Surrogate-model predictions for possibly hypothetical materials.

Zn3InGaO6 (R3m), lithium atom occupying a zinc lattice site / ML-HSE06 (remark: further charges may be stable) / (+1/0) thermodynamic transition level above the valence band edge 0.3 eV
MgHgZn2S4 (I-42m), aluminum atom occupying a zinc lattice site / ML-r²SCAN with HSE06 band edges (remark: further charges may be stable) / (+1/0) thermodynamic transition level above the valence band edge 2.6 eV
SnTeO4 (P21), interstitial O / ML-DD-RSH-CAM (remark: further charges may be stable) / (+1/0) thermodynamic transition level above the valence band edge 1.8 eV
Cd2NbN3 (Cmc2_1), terbium atom occupying a cadmium lattice site / ML-r²SCAN with HSE06 band edges (remark: further charges may be stable; 4f levels left out) / (+1/0) thermodynamic transition level above the valence band edge 2.3 eV
GeSe (Pnma), Al on Ge's site / ML-HSE06 (remark: further charges may be stable) / (+1/0) thermodynamic transition level above the valence band edge 0.6 eV
Be2Si2N3P (C2), P vacancy / ML-HSE06 (remark: further charges may be stable) / (+1/0) thermodynamic transition level above the valence band edge 2.5 eV
gallium orthoniobate (GaNbO4) (Cmcm), native oxygen interstitial / ML-r²SCAN with HSE06 band edges (remark: further charges may be stable) / (+1/0) thermodynamic transition level above the valence band edge 1.7 eV
SrBiO2Cl (Cmcm), Bi on Sr's site / ML-HSE06 (remark: further charges may be stable) / (+1/0) thermodynamic transition level above the valence band edge 3.5 eV
Ag2In2SeS3 (C2), F on S's site / ML-HSE06 (remark: further charges may be stable) / (+1/0) thermodynamic transition level above the valence band edge 1.4 eV
double perovskite calcium magnesium tungstate, carbon atom occupying an oxygen lattice site / ML-r²SCAN with HSE06 band edges (remark: further charges may be stable) / (+1/0) thermodynamic transition level above the valence band edge 3.3 eV
CsAg5Te3 (P4_2/mnm), antimony atom occupying a tellurium lattice site / ML-r²SCAN+rVV10 with HSE06 band edges (remark: further charges may be stable) / (+1/0) thermodynamic transition level above the valence band edge 0.0 eV
BaLuAgSe2S (Cmcm), lutetium on the silver site / ML-HSE06 (remark: further charges may be stable) / (+1/0) thermodynamic transition level above the valence band edge 2.0 eV